# Properties predicted by machine learning (not calculations)

The (-211) face of Sc4Nb3Mo2 intermetallic (#2) was studied in ML-PBEsol, where its work function equals 3.91 eV. Au3Ti on SiO2 was studied in ML-r2SCAN (remark: a learned potential made the glass; this method failed a lab check), where its effective work function equals 4.33 eV. MnAl2Te3S (P1) was studied in ML-r²SCAN+rVV10, where its predicted band gap equals 1.96 eV. The (110) face of zirconium titanium nickel oxide (Zr4Ti2Ni9O21) (#63) was studied in ML-r2SCAN, where its surface energy equals 1.40 J/m2. Within an ML model of a dielectric-dependent hybrid + spin-orbit coupling, the junction between LaInO3 and CaHfO3 (substrate: PrScO3(001)) (remark: this method failed a lab check) is found to have an electron barrier from the first layer into the second of 1.08 eV. the junction between In0.0625Ga0.9375As0.625P0.375 and Al0.75Ga0.25As0.5Sb0.5 (substrate: AlSb(110)) was studied in ML-HSE06 + spin-orbit coupling (remark: this method failed a lab check), where its electron barrier from the first layer into the second equals 1.03 eV. Within ML-HSE06, the (10-1) surface of Rb3KO2 (C2/m) (from the bulk band edges) is found to have an ionization energy of 2.46 eV. In0.375Ga0.625As/In0.3125Ga0.6875As0.5P0.5 on InP(110) was studied in ML-HSE06 + spin-orbit coupling (remark: this method failed a lab check), where its electron barrier from the first layer into the second equals 0.14 eV. InAs3O6 (#2) was studied in ML-r²SCAN+rVV10, where its predicted band gap equals 3.42 eV. ZrV(PO4)2 (#12) (T = 300 K) was studied in ML-r²SCAN+U, where its isotopically pure lattice thermal conductivity equals 9.0 W/(m K). Within ML-r2SCAN, Y9ScTe6N6 (#4) is found to have a shear modulus of 40.2 GPa. C16H20P8O8Zn (#2) was studied in ML-r²SCAN+rVV10, where its hole mass equals 8.6 m_e. The (100) surface of CuPb2O2(VO4)2 (P21/c) (from the bulk band edges) was studied in ML-HSE06, where its ionization energy equals 8.32 eV. Within ML-HSE06, FeF3 (P312) is found to have an electronic permittivity of 2.53. PdIn on Si(110) was studied in ML-r²SCAN with HSE06 band edges (remark: this method failed a lab check), where its electron barrier equals 0.64 eV. MgV(PO4)2 (C2/m) was studied in ML-r²SCAN+U, where its formation energy equals -2.63 eV/atom.